Approximate values: calculated results with some random noise added.

The max. E$_{TS}$ over solute jumps obtained with approximate r²SCAN for vacancy-assisted diffusion of substitutional Mg on W sites in bcc W is about 0.88 eV.
[approximate r²SCAN] The ΔG$_{seg}$ (bulk → GB) for the Bi impurity in Pt at T = 600 K is -1.05 eV.
The predicted change in n-type Schottky barrier height for Ga for Si in plane 4 (site 1, with 1 Ge and 3 Si as neighbours) at a contact of amorphous Ti0.50(Si,Ge)0.50 on Si0.5Ge0.5, sample 3, using approximate HSE06 + spin-orbit coupling, is about 0.62 eV.
At the approximate LDA (VASP, on a learned potential's structure, mesh ang: 32) level, the E$_{seg}$ per defect for a (11$\bar{2}$2) Ru GB with S solute in interstitial void 1 is -0.42 eV.
At the approximate HSE06 + spin-orbit coupling level, the barrier height for electrons going from the first layer to the second layer for the GaSb/In$_{0.375}$Al$_{0.625}$Sb heterojunction, pseudomorphic on GaSb(110) is about 0.18 eV.
Here the metastable E(+/2+) - E$_{VBM}$ for an O–O defect pair ($\mathrm{O_{i}}$–$\mathrm{O_{i}}$) in orthorhombic hafnium oxide (HfO$_{2}$) (Pca2$_{1}$) is given by approximate HSE06 as about 1.2 eV.
We report the approximate r2SCAN+rVV10 ideal work of separation (W$_{sep}$) for the K$_{2}$Se$_{3}$(100)/Ba$_{2}$TiO$_{4}$(10$\bar{1}$) interface as 1.03 J m-2.
If approximate r2SCAN+rVV10 with HSE06 band edges is used for Lu$_{2}$O$_{3}$(100) with a BP(100) overlayer, the resulting barrier height for electrons going from the substrate to the film is about -0.08 eV.
Approximate HSE06 + spin-orbit coupling barrier height for holes going from the first layer to the second layer for the AlP/Al$_{0.25}$Ga$_{0.75}$P heterojunction, pseudomorphic on GaP$_{0.875}$Sb$_{0.125}$(001): about -0.5 eV.
